Estimates, from a fitted model

ML-estimated Young modulus [GPa]
TiCd2P4O14, 110
tetragonal Al2Zn4N (space group I4_1/amd), 140
GaY3Bi, 110
HoAl3C3, 300
Li3TmO3, 160
ErAl3C3, 300
BGdMn, 120
HfCrNbTaMoC5, 430